{"formula": "KSbO3/CaHf0.5Ti0.5O3 on YLuO3(001)", "xc": "an ML model of a dielectric-dependent hybrid+SOC", "remark": "this method failed a lab check", "VBO (KSbO3 relative to CaHf0.5Ti0.5O3) [eV]": -0.2}